To the reader: each result here is what a machine-learned model estimates the named functional would give, not a calculation or measurement. Some random noise has been added.

The ML-estimated r2SCAN number for the bulk-to-interface segregation energy of the Nb_i defect at an interface site in the amorphous Sc0.8Y0.2O1.5/Si(100) stack (remark: an idealized interface; a learned potential made the glass) is 0.2 eV.
Next is the Ta–Li complex (Ta_i–Li_i) in zinc-blende gallium phosphide, where ML-estimated HSE06 puts the binding energy (positive if they attract) (between neutral defects) at 0.5 eV.
Turning to the complex formed by a substitutional iron dopant and a substitutional copper dopant in diamond cubic silicon, the ML-estimated HSE06 pairing energy for neutral pair from neutral constituents (positive = bound) amounts to about 0.7 eV.
Entry for the Fe_i defect held at a complex of one vacancy and one Mg on adjoining lattice sites in diamond cubic Si (Fd-3m): ML-estimated HSE06 interstitial binding energy (relative to the existing neutral cluster and a distant neutral interstitial, positive if bound) = 2.38 eV.
